Surrogate-model predictions

When interstitial Zr with charge +2 in GaSb (zinc-blende) is calculated with ML-estimated r2SCAN, the kinetic barrier to long-range diffusion is 1.53 eV.

When the complex formed by Li at the In position and vanadium in an interstitial position in InGaZnO4 (#10) (ordered mixed crystal) is calculated with surrogate DFT-HSE06, the binding energy of the complex for n-type limit, E_F = E_c (isolated defects minus complex) is 2.09 eV.